formula	space group	case	theory	surface energy [J/m2]
ScSi₂Th	P-6m2	(11-20)-oriented surface	ML-PBEsol	1.36
MgB₂O₄ (magnesium metaborate)	I-4	(100)-oriented surface	ML-r2SCAN+U	1.08
Nd3ZrBi5	P63/mcm	(11-20) surface	ML-r2SCAN+rVV10	0.84
Au₂La₂Sn	P4/mbm	(210)-oriented surface	ML-r2SCAN	0.89
Li₂O₂Sr	P2₁/m	(10-1)-oriented surface	ML-r2SCAN+rVV10	0.82
Ba₃F₃P	Pm-3m	(210)-oriented surface	ML-r2SCAN	0.52
Ni₅SbTi	P4/mmm	(102)-oriented surface	ML-r2SCAN	1.70
Ag₃Be₄NaSb₄	P-43m	(111)-oriented surface	ML-r2SCAN+rVV10	0.68
CsTmHgTe3	Cmcm	(011) surface	ML-r2SCAN+rVV10	0.39
B₂CuLiS₄	I-4	(101)-oriented surface	ML-r2SCAN+rVV10	0.66
Au6Mg23Bi	Fm-3m	(311) surface	ML-r2SCAN	0.85
Mg₃Sc₂Sr₃	Immm	(013)-oriented surface	ML-r2SCAN	0.63
HgNiSnO4	Imma	(110) surface	ML-r2SCAN+U	0.99
CoVPbC	P-3m1	(10-10) surface	ML-r2SCAN	1.09
Ge₅Nb₃Pd₅W₂	R3m	(0001)-oriented surface	ML-r2SCAN	1.26
CaGeN₂	R-3m	(11-20)-oriented surface	ML-r2SCAN	0.82